Surrogate-model predictions for possibly hypothetical materials (not first-principles results)

formula, symmetry, theory, shear modulus [GPa]
Rb2SiTe3, No. 62, ML-r2SCAN+rVV10, 7
Yb2OsH6, Fm-3m, ML-DFT-r2SCAN, 42
Cu2Ag5, No. 15, ML-DFT-r2SCAN, 31
Y2Cu6Zn, No. 164, ML-DFT-r2SCAN, 24
Rb2ZrTeS2, No. 63, ML-r2SCAN+rVV10, 12
MnNi2Al5, No. 139, ML-DFT-r2SCAN, 81
La6MgSn27Pb2, No. 123, ML-DFT-r2SCAN, 20
Rb3CaBa2Cu2, P3m1, ML-DFT-r2SCAN, 3.9
Mn2Cr8Ir3Se23, No. 65, ML-DFT-r2SCAN, 31
Ca2RhPtSn4, No. 38, ML-DFT-r2SCAN, 35
SrTiPdSi2, No. 119, ML-DFT-r2SCAN, 54
Sc4Cr3RhC8, No. 1, ML-r2SCAN+rVV10, 116